Predictions of a model fitted to DFT for real and hypothetical materials (not first-principles results).

[ML-r2SCAN+rVV10] film of YPO4(110) on YOF(0001): interfacial dipole = 0.73 eV
[ML-r2SCAN+rVV10] film of ThTe(111) on RbHoS2(0001): interfacial dipole = 1.63 eV
[ML-r2SCAN+rVV10] film of LaOBr(001) on MgB7(010): interfacial dipole = -0.11 eV
[ML-r2SCAN+rVV10] Pm-3m NiAl(111) on I4/mcm KN3(100): interfacial dipole = 1.63 eV
[ML-r2SCAN+rVV10] film of Ba4Sb2O(001) on InS(101): interfacial dipole = -1.05 eV
[ML-r2SCAN+rVV10] film of Sc2O2S(0001) on trigonal SiO2(01-11), coincidence cell 3: interfacial dipole = -2.30 eV
[ML-r2SCAN+rVV10] film of LaBr3(10-11) on KLaO2(10-14): interfacial dipole = 1.07 eV
[ML-r2SCAN+rVV10] film of Cs(100) on CaWO4(001): interfacial dipole = -1.21 eV